Surrogate-model predictions

formula & space group & system & functional & result \\
\hline
α-quartz SiO2 & - & F on O's site next to interstitial Fe & ML-HSE06 & binding energy for E_F pinned at the valence band's top -1.93 eV \\
zinc-blende GaSb & F-43m & complex of As on the Sb site and Cl in place of one Sb atom & ML-predicted HSE06 & binding energy (positive if they attract) (As_Sb(0) + Cl_Sb(+1) → As_Sb–Cl_Sb(+1)) 0.13 eV \\
monoclinic ZrO2 & - & nearest-neighbour configuration of Fe substituting for Zr and the W_Zr substitutional defect & estimated HSE06 & neutral complex dissociation energy 2.84 eV \\
SiGe, ordered as zinc blende (the real alloy is random) & - & interstitial Na beside Cr substituting for Si & ML-HSE06 & binding energy (positive if they attract) (between neutral defects) 0.8 eV \\
w-AlN & - & Ni_Al substitution paired with a Co atom at an interstitial site & ML-estimated HSE06 & association energy for Ni_Al(0) + Co_i(+2) → Ni_Al–Co_i(+2) 1.24 eV \\
silicon & - & Ag occupying one Si site and the Ti_Si substitutional defect side by side & ML-HSE06 & binding energy when E_F lies at the conduction band's bottom 0.78 eV \\
zircon (ZrSiO4) & - & Lu at a Si site next to a Ni_i interstitial & estimated HSE06 & charge-conserving binding energy for Lu_Si(-1) + Ni_i(+1) → Lu_Si–Ni_i(0) 0.76 eV \\
hexagonal La2O3 & P-3m1 & Co_i defect with the W_La substitutional defect as its nearest neighbour & surrogate HSE06 & fixed-charge binding energy (q = -4) 1.18 eV \\
diamond (C) & - & 1NN complex of the Be-on-C substitution with substitutional Be on the C site & ML-HSE06 & binding energy (Fermi level at the conduction band's bottom) -4.55 eV \\
cubic BAs & - & complex of lithium at a boron site and a C_i interstitial & ML-estimated HSE06 & pair binding energy (Li_B(0) + C_i(+2) → Li_B–C_i(+2)) 1.72 eV \\
theta-Al2O3 & C2/m & Cd on Al's site next to Si on Al's site & estimated HSE06 & binding energy evaluated at the conduction band's bottom 0.09 eV \\
4H-SiC & - & nearest-neighbour configuration of one Mg atom in place of a host C atom and a single Be atom replacing C & ML-estimated HSE06 & charge-neutral pair binding energy 2.32 eV \\
zinc-blende GaAs & F-43m & In on Ga's site next to Si on As's site & ML-HSE06 & pair binding energy at total charge -1 -0.04 eV \\
rock-salt MgO & - & C_Mg-F_O pair & ML-estimated HSE06 & binding energy associated with C_Mg(+2) + F_O(+1) → C_Mg–F_O(+3) 0.07 eV \\
rhombohedral LaAlO3 & - & 1NN complex of a vacancy left by a missing Al atom with a vacancy on the Al sublattice & ML-predicted HSE06 & binding energy in the neutral charge state 1.1 eV \\
β-Si3N4 & - & Ga-on-Si substitution adjacent to Li at a site normally held by Si & ML-predicted HSE06 & binding energy with pair and constituents neutral 0.71 eV \\
crystalline InGaZnO4, with Ga and Zn ordered in rows & - & Mn substituting for Zn beside As at an In site & ML-predicted HSE06 & charge-conserving binding energy for As_In(+1) + Mn_Zn(0) → As_In–Mn_Zn(+1) 0.16 eV \\
diamond-cubic Ge & Fd-3m & As-on-Ge substitution and an extra Li atom between lattice sites on neighbouring sites & ML-estimated HSE06 & energy lowering upon pairing, As_Ge(+1) + Li_i(+1) → As_Ge–Li_i(+2) -0.33 eV \\
rutile GeO2 & - & Al at a Ge site paired with an I atom occupying an O site & ML-estimated HSE06 & reaction energy gain for Al_Ge(0) + I_O(+2) → Al_Ge–I_O(+2) 1.68 eV \\
hafnon, HfSiO4 & - & complex of the N-on-O substitution and one La atom in place of a host Hf atom at nearest-neighbour separation & ML-predicted HSE06 & defect-pair binding energy for La_Hf(-1) + N_O(+5) → La_Hf–N_O(+4) 2.13 eV \\
bixbyite In2O3 & - & complex of Be on the In site and a Ni_In substitution & estimated HSE06 & pair binding energy at total charge +1 0.82 eV \\
monoclinic Ga2O3 & - & nearest-neighbour pair of the H_i defect and the Cr interstitial & ML-estimated HSE06 & binding energy of the +3 complex -0.52 eV \\
cubic Sc2O3 & - & substitutional S on the O sublattice paired with a H atom at an interstitial site & surrogate HSE06 & binding energy (Fermi level at mid-gap) 0.47 eV \\
wurtzite GaN & P63mc & Hf atom occupying a Ga site next to Mg in place of one Ga atom & estimated HSE06 & binding energy associated with Hf_Ga(+1) + Mg_Ga(-1) → Hf_Ga–Mg_Ga(0) 0.54 eV \\
zinc-blende InP & F-43m & nearest-neighbour configuration of interstitial Na and Zn occupying one In site & estimated HSE06 & neutral-state association energy 1.79 eV \\
monoclinic HfO2 & - & empty Hf lattice site directly beside the Y-on-Hf substitution & ML-HSE06 & binding energy of the neutral pair 0.96 eV \\
cubic BN & - & Re on B's site next to Y on B's site & ML-predicted HSE06 & fixed-charge binding energy for Re_B(0) + Y_B(0) → Re_B–Y_B(0) 0.65 eV \\
ZnTe & F-43m & O at a site normally held by Te and substitutional C on the Zn site side by side & estimated HSE06 & binding energy for E_F pinned at the valence band's top 0.38 eV \\
fluorite CaF2 & - & Ba on the Ca sublattice and substitutional Na on the Ca site on neighbouring sites & surrogate HSE06 & binding energy in the neutral charge state 0.53 eV \\
bulk 2H-MoS2 & - & Si_Mo-N_i complex & ML-predicted HSE06 & binding energy with pair and constituents neutral 1.78 eV \\
wurtzite ZnO & P63mc & nearest-neighbour configuration of an extra Cr atom between lattice sites and a single Ga atom replacing Zn & ML-predicted HSE06 & stabilization energy of the pair in Ga_Zn(+1) + Cr_i(+3) → Ga_Zn–Cr_i(+4) -1.52 eV \\
zinc-blende ZnS & - & F_S substitution next to interstitial Co & ML-estimated HSE06 & complex binding energy, F_S(+1) + Co_i(+1) → F_S–Co_i(+2) -0.12 eV \\